Estimates, from a fitted model

The ML-estimated θ_D of SbRh4C20 is 408 K. The ML-estimated bandgap of K6Hf3SbCl23 is 3.1 eV. The ML-estimated bandgap of dysprosium(III) selenide (Dy$_2$Se$_3$) is 2.4 eV. The ML-estimated lattice constant c of tetragonal Co2 Gd2 Pd1 [No. 127] is 7.65 Å. The ML-estimated bandgap of Ru0.9Ir0.1Se2 is 0.77 eV. The ML-estimated C_13 of tetragonal H2 Zn1 (No. 136) is 36.8 GPa. The ML-estimated bandgap of Ni$_{0.08}$Co$_{0.92}$As$_3$ is 0.28 eV. The ML-estimated bandgap of F7 Ge1 Nb1 is 4.5 eV. The ML-estimated bulk modulus of PtSb$_{1.92}$As$_{0.08}$ is 160 GPa. The ML-estimated bulk modulus of Cr1 K4 O10 P2 is 23 GPa. The ML-estimated bulk modulus of Ba3V2S8 is 38 GPa. The ML-estimated lattice constant c of tetragonal Br1 Ho2 O4 Sm1 [No. 123] is 10.22 Å.